According to ML-HSE06, monoclinic K$_3$MgSnP$_3$ (P2/c, No. 13) has a predicted band gap of 1.9 eV.
According to ML-HSE06, orthorhombic Cs$_5$GeAs$_3$ (Pnma, No. 62) has a predicted band gap of 1.3 eV.
At the ML-HSE06 level, tetragonal Hf$_{12}$U$_3$Be$_{12}$N$_{25}$ (P4/nbm, No. 125) shows a predicted band gap of 0.1 eV.
According to ML-HSE06, monoclinic Cs$_4$Tl$_2$Ti$_2$O$_7$ (Cc, No. 9) has a predicted band gap of 4.1 eV.
At the ML-HSE06 level, rhombohedral Rb$_4$KTl$_3$Br$_8$ (R-3m, No. 166) shows a predicted band gap of 4.4 eV.
According to ML-HSE06, AgRbUF6 (P312) has a predicted band gap of 3.6 eV.
According to ML-HSE06, ScRu6Ga5 (Immm) has a predicted band gap of 0.0 eV.
At the ML-HSE06 level, tetragonal ordered Ca$_2$Sb$_{0.5}$As$_{0.5}$ (P4/mmm, No. 123) shows a predicted band gap of 0.0 eV.
At the ML-G0W0 with spin-orbit coupling level, TaNiAs (F-43m) shows a predicted band gap of 0.5 eV.
According to ML-evGW0, tetragonal Mn$_2$H$_4$Br$_3$N$_3$ (P-4, No. 81) has a predicted band gap of 5.2 eV.
At the ML-evGW0 level, rhombohedral Sn$_2$Ge$_4$Se$_3$Br$_6$ (R-3m, No. 166) shows a predicted band gap of 1.7 eV.
At the ML-HSE06 level, rhombohedral LaPd$_7$O$_{12}$ (R-3, No. 148) shows a predicted band gap of 0.0 eV.
According to ML-HSE06, monoclinic Tl$_3$Nb$_2$S$_{11}$ (P2$_1$/c, No. 14) has a predicted band gap of 1.8 eV.
At the ML-HSE06 level, Ca2MgBi2 (Pm-3m) shows a predicted band gap of 0.1 eV.
At the ML-GW (G0W0@r2SCAN) level, Co2SnF10 (Cm) shows a predicted band gap of 4.1 eV.
At the ML-HSE06 level, trigonal BaHf$_2$ZnHgF$_{14}$ (P312, No. 149) shows a predicted band gap of 6.1 eV.
At the ML-G0W0 with spin-orbit coupling level, hexagonal GaSbSiSe$_2$ (P6$_3$mc, No. 186) shows a predicted band gap of 1.5 eV.
At the ML-HSE06 level, Ca2PdSnO6 (P21/c) shows a predicted band gap of 2.5 eV.
At the ML-HSE06 level, Ba2InAsSe5 (Pnma) shows a predicted band gap of 2.3 eV.
According to ML-HSE06, Ca2CrRe2O12 (C2/c) has a predicted band gap of 4.0 eV.
At the ML-HSE06 level, orthorhombic Ba$_4$SrFeRu$_2$O$_{12}$ (Fmm2, No. 42) shows a predicted band gap of 1.5 eV.
According to ML-HSE06, hexagonal BaBi$_2$Te$_4$ (P-62m, No. 189) has a predicted band gap of 1.0 eV.
According to ML-HSE06, Zn2AsP (Pmmn) has a predicted band gap of 0.1 eV.
At the ML-HSE06 level, monoclinic C$_7$H$_6$GeNbO$_2$ (P2$_1$/c, No. 14) shows a predicted band gap of 2.8 eV.